Crystal  Method  Remark  Conduction band offset (LaAl0.5Ga0.5O3 relative to SrSnO3) [eV]
SrSnO3/LaAl0.5Ga0.5O3 on LaScO3(001)  an ML model of a dielectric-dependent hybrid + spin-orbit coupling  this method failed a lab check  1.7